To the reader: each result here is what a machine-learned model estimates the named functional would give, not a calculation or measurement. Some random noise has been added.

The surrogate r2SCAN prediction for the best-site segregation energy (interface minus semiconductor interior) of Sb on the Ge sublattice at the interface between ZrGe2 and Ge(001) (remark: an idealized interface) is -1.37 eV.
With exchange and correlation described by surrogate r2SCAN, the interface segregation energy (referenced to the dopant inside the semiconductor, negative if the best interface site attracts it) for Cu at an interstitial site located at the SiGe(001)/Y3Si5 (AlB2 type with ordered vacancies) boundary (remark: an idealized interface) is -2.6 eV.
The surrogate r2SCAN prediction for the segregation energy (minimum dopant energy over interface sites minus its energy within the semiconductor) of the Ag3Sn/Si(001) heterointerface hosting the Nb interstitial (remark: an idealized interface) is about -1.16 eV.
Using surrogate r2SCAN, we find that the dopant segregation energy (positive if the dopant prefers the semiconductor interior to every interface site) for Sn on the Si sublattice at the interface of Si(001) with an overlayer of Ir (fcc) (remark: an idealized interface) is -0.8 eV.
The interface segregation energy (referenced to the dopant inside the semiconductor, negative if the best interface site attracts it) that surrogate r2SCAN assigns to the Pd_i defect at the buried interface of RuO2-covered SiGe(001) (remark: an idealized interface) is -1.6 eV.
System: interstitial Ru at the interface of Si(111) with an overlayer of TiAl (remark: an idealized interface); functional: surrogate r2SCAN; dopant segregation energy (best interface site relative to the semiconductor interior, negative if the interface is preferred): about -1.9 eV.
For a system consisting of PtGe on Si(001) with substitutional Sn on the Si site at the interface (remark: an idealized interface), the surrogate r2SCAN interface segregation energy is -0.1 eV.
Result for an interstitial Li atom at an interface site in the NbGe2 (CrSi2 type)/Si(111) stack (remark: an idealized interface), surrogate r2SCAN level, interfacial segregation energy (energy at the preferred interface site, taking the semiconductor interior as zero): about -1.3 eV.
Method: surrogate r2SCAN; property: segregation energy (final minus initial energy as the dopant leaves the semiconductor interior for the best interface site); structure: one Mo atom in an interstitial position at the buried interface of RhSi-covered SiGe(001) (remark: an idealized interface); value: about -2.1 eV.
For the bulk-to-interface segregation energy for an interstitial N atom at the SiGe(001) face beneath a layer of NbIr (remark: an idealized interface), the surrogate r2SCAN value is -2.5 eV.
For a system consisting of a single Cu interstitial at the interface between Ca and Si(111) (remark: an idealized interface), the surrogate r2SCAN interfacial dopant segregation energy is about -1.8 eV.
Checked the surrogate r2SCAN segregation energy per atom (most stable interface position minus a position inside the semiconductor) for Al occupying one Si site in the interfacial region of NbPt2/Si(111) (remark: an idealized interface) and got -1.92 eV.
We report the surrogate r2SCAN segregation energy per dopant atom for Er5Si3 on Ge(111) with Sc at an interstitial site at the interface (remark: an idealized interface) as about -1.7 eV.
For the interface segregation energy (lowest-energy interface site minus semiconductor bulk site) of an extra Mo atom between lattice sites at the junction of PtSn and Si(111) (remark: an idealized interface), surrogate r2SCAN yields -1.4 eV.
With exchange and correlation described by surrogate r2SCAN, the segregation energy (negative when the best interface site is more stable than a site inside the semiconductor) for the amorphous Ho0.7Si0.3O1.41N0.16/Ge(001) heterointerface hosting Li at an interstitial site (remark: an idealized interface; a learned potential made the glass) is about -2.38 eV.
This section concerns the Ni interstitial where Nb (bcc) meets Ge(001) (remark: an idealized interface), whose best-site segregation energy (interface minus semiconductor interior) in surrogate r2SCAN is -1.7 eV.
